ML estimates for possibly hypothetical materials (not first-principles results).

| Formula | Symmetry | Case | Method | Result |
|---|---|---|---|---|
| Mn₃Li₄O₈ | R3̄m | - | ML-r²SCAN | largest atomic moment 2.58 μB |
| Pt₂Ir₃Cu₂Zn₃Sc₆ | Cmmm | - | ML-r²SCAN | permittivity at 633 nm (ε1) -3.3 |
| NbLaCa₂O₆ | C2/m | - | ML-r2SCAN shifted to the HSE06 gap | refractive index at long wavelengths 2.02 |
| Ca₄Lu₂Al₄Si₂Sn₂O₂₁ | P1̄ | - | ML-r²SCAN | electron mass (along c) 0.46 m_e |
| CrZnF₅ | P2₁2₁2₁ | - | ML-r2SCAN+U | Curie Weiss temperature -1 K |
| Au₃Sn₂AgCa₃Ba | R3̄m | - | ML-r²SCAN | permittivity at 633 nm (ε2) 19.5 |
| V2MoO8 | P-1 | - | ML-r²SCAN | vibrational free energy (50 K) 76.2 meV/atom |
| ZnIn2Te3S | P1 | - | ML-r2SCAN+rVV10 shifted to the HSE06 gap | predicted onset above band gap 0.106 eV |
| Ti₂HfLa | P4/mmm | - | ML-r²SCAN | absorption of a small sphere in water (700 to 1350 nm) 3.90 μm²/μm³ |
| NiGa₂O₃ | Immm | V_{Ni}×, at the Ni-rich extreme | ML-r2SCAN+U | change of net moment 0.99 μB |
| Sr6RhCu | P-31c | - | ML-r²SCAN | daylight through a 10 nm film 52.1 % |
| Sr6RuRh | R-3 | - | ML-r²SCAN | interband ε2 (1.5 eV) 15.2 |